Properties predicted by machine learning for possibly hypothetical materials.

## Zr2ZnAu3In2 (P-4m2)
ML-DFT (r2SCAN) results
maximum plasma frequency: 4.7 eV

## Rh2Cu2Au3 (P-1)
ML-DFT (r2SCAN) results
maximum plasma frequency: 4.3 eV

## Sc2TiCo5B2 (P4/mbm)
ML-DFT (r2SCAN) results
maximum plasma frequency: 3.9 eV

## Sr2Mg12Zn5 (R-3m)
ML-DFT (r2SCAN) results
maximum plasma frequency: 4.3 eV

## Zr2FePb2 (P4/mbm)
ML-DFT (r2SCAN) results
maximum plasma frequency: 2.6 eV

## InGa4Sn (P6/mmm)
ML-DFT (r2SCAN) results
maximum plasma frequency: 8.5 eV

## ThMnCo2Pt4 (I4/mmm)
ML-DFT (r2SCAN) results
maximum plasma frequency: 3.9 eV

## BaCaPt2Zn2 (P-6m2)
ML-DFT (r2SCAN) results
maximum plasma frequency: 4.7 eV